Learned estimates of DFT results for real and hypothetical materials (not calculations):

ML-DFT (r2SCAN) run on Y3Ni/a-Al2O3 interface (remark: a learned potential made the glass; this method failed a lab check) finished: eWF = 3.39 eV
ML-r2SCAN+rVV10 run on amorphous Hf50Ta26Ti24 oxide (remark: a learned potential made the glass) finished: formation energy relative to the pure elements = -3.43 eV per atom
ML-r2SCAN+rVV10 run on TiO2-Bi2O3 glass (molar ratio 69.3:30.7) (remark: a learned potential made the glass) finished: Young's modulus = 79 GPa
ML-DFT (r2SCAN) run on Th3Pd2Si4 (C2/m) finished: ΔE_f = -0.95 eV per atom